Estimates for ideal, clean interfaces

ML-predicted r²SCAN+rVV10 run on Fd-3m LaNi2(110) on Fm-3m Mg2Ge(110) (remark: this method failed a lab check: work of separation) finished: interface separation energy = 2.12 J/m²
ML-predicted r²SCAN+rVV10 run on Ti3Al(20-21)/Au(111) interface finished: interface separation energy = 3.84 J/m²
ML-predicted r²SCAN+rVV10 run on R-3m Ti5Al2C3(0001) on Cmce Ga(111) finished: interface separation energy = 3.48 J/m²
ML-predicted r²SCAN+rVV10 run on Co2FeAl(110)/BeS(110) interface (remark: this method failed a lab check: work of separation) finished: interface separation energy = 1.23 J/m²
ML-predicted r²SCAN+rVV10 run on Ta2B(101)/TbMg(100) interface finished: interface separation energy = 3.3 J/m²
ML-predicted r²SCAN+rVV10 run on Pd2Si(0001)/TaB2(0001) interface finished: interface separation energy = 4.47 J/m²
ML-predicted r²SCAN+rVV10 run on P63/mmc Zn(0001) on P-3m1 Sb2Te(0001) finished: interface separation energy = 0.57 J/m²
ML-predicted r²SCAN+rVV10 run on I41/amd ScVO4(101) on F-43m AlAs(110) finished: interface separation energy = 0.8 J/m²